ML-HSE06+SOC predicts that In<sub>0.5625</sub>Al<sub>0.4375</sub>As<sub>0.625</sub>P<sub>0.375</sub>/GaAs<sub>0.375</sub>Sb<sub>0.625</sub>, coherently strained to (001)-oriented InAs (remark: this method failed a lab check) has a VBO (first layer relative to the second layer) of -0.7 eV.
ML-HSE06+SOC predicts that In<sub>0.4375</sub>Al<sub>0.5625</sub>As<sub>0.5</sub>P<sub>0.5</sub>/Al<sub>0.3125</sub>Ga<sub>0.6875</sub>As<sub>0.3125</sub>P<sub>0.6875</sub>, coherently strained to (001)-oriented InP (remark: this method failed a lab check) has a VBO (first layer relative to the second layer) of -0.3 eV.
ML-HSE06+SOC gives GaP<sub>0.1875</sub>Sb<sub>0.8125</sub>/GaSb, coherently strained to (001)-oriented InAs (remark: this method failed a lab check) a VBO (first layer relative to the second layer) of -0.1 eV.
ML-HSE06+SOC predicts that Si<sub>0.15625</sub>Ge<sub>0.84375</sub>/Si<sub>0.125</sub>Ge<sub>0.875</sub>, coherently strained to (001)-oriented Si<sub>0.25</sub>Ge<sub>0.75</sub> (remark: this method failed a lab check) has a VBO (first layer relative to the second layer) of 0.0 eV.
ML-HSE06+SOC predicts that Si<sub>0.25</sub>Ge<sub>0.75</sub>/Al<sub>0.9375</sub>Ga<sub>0.0625</sub>As, coherently strained to (001)-oriented In<sub>0.125</sub>Al<sub>0.875</sub>As (remark: this method failed a lab check) has a VBO (first layer relative to the second layer) of 1.0 eV.
ML-HSE06+SOC predicts that Hg<sub>0.6875</sub>Zn<sub>0.3125</sub>Te/CdTe, coherently strained to (001)-oriented CdTe (remark: this method failed a lab check) has a VBO (first layer relative to the second layer) of 0.4 eV.
ML-HSE06+SOC gives In<sub>0.1875</sub>Al<sub>0.6875</sub>Ga<sub>0.125</sub>N/Cd<sub>0.25</sub>Zn<sub>0.75</sub>O, coherently strained to (0001)-oriented AlN (remark: this method failed a lab check) a VBO (first layer relative to the second layer) of -0.5 eV.
ML-HSE06+SOC gives Hg0.25Cd0.75Te/Zn0.125Cd0.25Mg0.625Te on CdTe(110) (remark: this method failed a lab check) a VBO (first layer relative to the second layer) of 0.5 eV.
ML-HSE06+SOC gives AlP/Al<sub>0.1875</sub>Ga<sub>0.8125</sub>As<sub>0.1875</sub>P<sub>0.8125</sub>, coherently strained to (001)-oriented InP (remark: this method failed a lab check) a VBO (first layer relative to the second layer) of -0.5 eV.
ML-HSE06+SOC gives MgS0.875Te0.125/In0.1875Al0.5Ga0.3125As on GaAs(001) (remark: this method failed a lab check) a VBO (first layer relative to the second layer) of -1.4 eV.
ML-HSE06+SOC predicts that Si<sub>0.09375</sub>Ge<sub>0.90625</sub>/AlP, coherently strained to (001)-oriented In<sub>0.0625</sub>Al<sub>0.9375</sub>As (remark: this method failed a lab check) has a VBO (first layer relative to the second layer) of 1.4 eV.
ML-HSE06+SOC predicts that In<sub>0.625</sub>Al<sub>0.375</sub>As/In<sub>0.125</sub>Al<sub>0.875</sub>As<sub>0.8125</sub>P<sub>0.1875</sub>, coherently strained to (001)-oriented Si<sub>0.375</sub>Ge<sub>0.625</sub> (remark: this method failed a lab check) has a VBO (first layer relative to the second layer) of 0.5 eV.
ML-HSE06+SOC predicts that AlSb/Al0.875Ga0.125As0.8125Sb0.1875 on GaSb(001) (remark: this method failed a lab check) has a VBO (first layer relative to the second layer) of 0.2 eV.
ML-HSE06+SOC predicts that Al0.3125Ga0.6875As0.5P0.5/In0.25Al0.75As on GaAs(001) (remark: this method failed a lab check) has a VBO (first layer relative to the second layer) of 0.0 eV.
ML-HSE06+SOC predicts that Si<sub>0.75</sub>Ge<sub>0.25</sub>/ZnS<sub>0.625</sub>Se<sub>0.1875</sub>Te<sub>0.1875</sub>, coherently strained to (110)-oriented Ge (remark: this method failed a lab check) has a VBO (first layer relative to the second layer) of 0.9 eV.
ML-HSE06+SOC gives Si<sub>0.34375</sub>Ge<sub>0.65625</sub>/Ge<sub>0.96875</sub>Sn<sub>0.03125</sub>, coherently strained to (001)-oriented Si (remark: this method failed a lab check) a VBO (first layer relative to the second layer) of -0.4 eV.
ML-HSE06+SOC gives In<sub>0.9375</sub>Ga<sub>0.0625</sub>As<sub>0.5</sub>P<sub>0.5</sub>/Hg<sub>0.25</sub>Mg<sub>0.75</sub>Se, coherently strained to (001)-oriented In<sub>0.125</sub>Al<sub>0.875</sub>Sb (remark: this method failed a lab check) a VBO (first layer relative to the second layer) of 0.9 eV.
ML-HSE06+SOC gives AlAs/GaAs<sub>0.9375</sub>Sb<sub>0.0625</sub>, coherently strained to (001)-oriented GaAs (remark: this method failed a lab check) a VBO (first layer relative to the second layer) of -0.7 eV.
ML-HSE06+SOC predicts that In<sub>0.4375</sub>Ga<sub>0.5625</sub>P/GaAs<sub>0.4375</sub>Sb<sub>0.5625</sub>, coherently strained to (001)-oriented GaSb (remark: this method failed a lab check) has a VBO (first layer relative to the second layer) of -0.5 eV.
ML-HSE06+SOC predicts that InAs<sub>0.75</sub>P<sub>0.25</sub>/InAs<sub>0.3125</sub>P<sub>0.6875</sub>, coherently strained to (001)-oriented InP (remark: this method failed a lab check) has a VBO (first layer relative to the second layer) of 0.3 eV.
ML-HSE06+SOC gives Si<sub>0.09375</sub>Ge<sub>0.90625</sub>/Si<sub>0.6875</sub>Ge<sub>0.3125</sub>, coherently strained to (110)-oriented GaSb (remark: this method failed a lab check) a VBO (first layer relative to the second layer) of 0.3 eV.
ML-HSE06+SOC gives CdS<sub>0.1875</sub>Se<sub>0.8125</sub>/ZnSe<sub>0.4375</sub>Te<sub>0.5625</sub>, coherently strained to (001)-oriented InP (remark: this method failed a lab check) a VBO (first layer relative to the second layer) of -0.6 eV.
ML-HSE06+SOC gives In0.3125Ga0.6875As/InAs0.6875P0.3125 on InP(110) (remark: this method failed a lab check) a VBO (first layer relative to the second layer) of 0.0 eV.
ML-HSE06+SOC predicts that AlP/In<sub>0.5625</sub>Al<sub>0.125</sub>Ga<sub>0.3125</sub>As, coherently strained to (110)-oriented GaAs (remark: this method failed a lab check) has a VBO (first layer relative to the second layer) of -1.1 eV.
ML-HSE06+SOC gives GaAs/Al<sub>0.6875</sub>Ga<sub>0.3125</sub>As<sub>0.625</sub>Sb<sub>0.375</sub>, coherently strained to (001)-oriented GaAs (remark: this method failed a lab check) a VBO (first layer relative to the second layer) of -0.3 eV.
ML-HSE06+SOC gives Si0.78125Ge0.21875/ZnSe0.8125Te0.1875 on Si(001) (remark: this method failed a lab check) a VBO (first layer relative to the second layer) of 0.3 eV.
ML-HSE06+SOC gives Si<sub>0.53125</sub>Ge<sub>0.46875</sub>/Si<sub>0.625</sub>Ge<sub>0.34375</sub>Sn<sub>0.03125</sub>, coherently strained to (001)-oriented Si<sub>0.5</sub>Ge<sub>0.5</sub> (remark: this method failed a lab check) a VBO (first layer relative to the second layer) of 0.0 eV.
ML-HSE06+SOC predicts that Zn<sub>0.875</sub>Mg<sub>0.125</sub>Se<sub>0.9375</sub>Te<sub>0.0625</sub>/Si<sub>0.09375</sub>Ge<sub>0.90625</sub>, coherently strained to (110)-oriented InP (remark: this method failed a lab check) has a VBO (first layer relative to the second layer) of -1.5 eV.
ML-HSE06+SOC gives MgSe<sub>0.8125</sub>Te<sub>0.1875</sub>/GaSb, coherently strained to (001)-oriented GaSb (remark: this method failed a lab check) a VBO (first layer relative to the second layer) of -2.0 eV.
ML-HSE06+SOC predicts that GaSb/In<sub>0.0625</sub>Al<sub>0.9375</sub>As, coherently strained to (001)-oriented In<sub>0.75</sub>Al<sub>0.25</sub>As (remark: this method failed a lab check) has a VBO (first layer relative to the second layer) of 1.1 eV.
ML-HSE06+SOC predicts that In<sub>0.75</sub>Ga<sub>0.25</sub>As<sub>0.4375</sub>P<sub>0.5625</sub>/In<sub>0.5</sub>Al<sub>0.5</sub>As<sub>0.8125</sub>P<sub>0.1875</sub>, coherently strained to (001)-oriented InP (remark: this method failed a lab check) has a VBO (first layer relative to the second layer) of 0.1 eV.
ML-HSE06+SOC gives InAs<sub>0.9375</sub>Sb<sub>0.0625</sub>/Al<sub>0.3125</sub>Ga<sub>0.6875</sub>Sb, coherently strained to (001)-oriented InP (remark: this method failed a lab check) a VBO (first layer relative to the second layer) of -0.5 eV.